Values estimated by a neural network for possibly hypothetical materials (not first-principles results):

1. Sr3SbCl9 in P4/nmm: ML-r2SCAN+rVV10 static dielectric constant κ 12.0
2. Ba₃Ca₃As₂P₂ in #14: ML-r2SCAN and r2SCAN+rVV10 static dielectric constant κ 17.6